Estimated by a model fitted to DFT

crystal	symmetry	system	method	remark	result
HfSiO4	I41/amd	B on the Si site paired with a Na_Si substitution	ML-HSE06	shallow levels aren't counted	thermodynamic charge transition level (+1/0) from the valence band 1.02 eV
anatase TiO2	I41/amd	Y_Ti substitutional defect immediately neighbouring an interstitial Cu atom	ML-predicted HSE06	-	binding energy at E_F = mid-gap 0.2 eV
zinc-blende InP	-	nitrogen replacing a phosphorus atom paired with an indium vacancy	ML-HSE06	shallow levels aren't counted	+1/0 level relative to the VBM 0.12 eV
α-Al2O3	R-3c	Na atom at an interstitial site beside a Ga_Al substitution	ML-predicted HSE06	-	binding energy (positive if they attract) (between neutral defects) 1.09 eV